Every entry in this file is a machine-learned estimate of what the listed functional would return, not a calculated or measured result. Some random noise has been added.

For the impurity-modified work of separation for the interface between Os(0001) and W-terminated WC(0001) containing 9.1 chlorine atoms per square nanometre (remark: not checked against measurements), the surrogate r2SCAN meta-GGA value is 0.2 J/m2.
Here the relaxed work of separation (cost per unit area of detaching the film, with the impurity on the more favourable face) for the Al$_3$Sc(111)/4H-type SiC(11-20) junction incorporating fluorine at 7.5 atoms per nm² (remark: not checked against measurements) is given by surrogate r2SCAN meta-GGA as about 1.48 J/m2.
Using surrogate r2SCAN meta-GGA, we find that the interfacial work of separation for the Sn(100)/Mo$_2$B(101) boundary decorated with 0.67 ML of sulfur (remark: not checked against measurements) is 0.3 J/m2.
For the K(110)-on-TiN(110) interface carrying chlorine at an areal density of 6.2 nm^-2 (remark: not checked against measurements), we find the surrogate r2SCAN meta-GGA relaxed separation work to be about 0.77 J/m2.
Using surrogate r²SCAN+rVV10, we find that the relaxed work of adhesion for Au(001) on TiN(001) with nitrogen at a coverage of 0.70 ML trapped beneath the film (remark: this method has passed no lab check, and failed one on pairs that react) is 1.23 J/m2.
If surrogate r²SCAN+rVV10 is used for the Pd(001)/CaO(001) interface after the addition of boron at a coverage of 0.38 ML (remark: this method failed a lab check: a work of adhesion's change between two substrates), the resulting relaxed work of separation (impurity left on the energetically preferred surface) is about 2.0 J/m2.
For Rh(001) on PtCoO$_2$(01-12) with fluorine at a coverage of 0.42 ML between them (remark: not checked against measurements), the relaxed work of separation (cost per unit area of detaching the film, with the impurity on the more favourable face) expected from surrogate r2SCAN meta-GGA is about 1.4 J/m2.
When the W(110)-on-Y$_2$SiO$_5$(-111) interface carrying aluminum impurities at 1.1e15 cm⁻² (remark: this method failed a lab check: a work of adhesion's change between two substrates) is treated with surrogate r²SCAN+rVV10, the film-substrate work of separation (including relaxation, with the impurity remaining on the surface where it is more stable) is 1.67 J/m2.
The surrogate r2SCAN meta-GGA value of the relaxed film-substrate work of separation for an overlayer of Co(0001) on Al-terminated Ti$_2$AlC(0001) with chlorine at an areal density of 8.3 nm^-2 at the buried interface (remark: not checked against measurements) is 0.4 J/m2.
The separation energy per unit area (after relaxation, impurity kept on the side that minimizes the energy) that surrogate r2SCAN meta-GGA assigns to a layer of W(110) on a substrate of MoN(10-11) with titanium at 3.5 atoms per nm² sandwiched between them (remark: not checked against measurements) is about 4.0 J/m2.
The surrogate r²SCAN+rVV10 impurity-modified work of separation for Ni(001) in contact with PtCoO$_2$(01-12) across an interface containing an amount of fluorine equivalent to 0.45 ML (remark: this method has passed no lab check, and failed one on pairs that react) is about 1.4 J/m2.
Density functional theory with surrogate r2SCAN meta-GGA puts the relaxed adhesion energy (work per area to split the interface, minimized over which surface keeps the impurity) for the interface between Sc(0001) and W$_2$C(111) containing oxygen at 1/4 monolayer coverage (remark: not checked against measurements) at 3.46 J/m2.
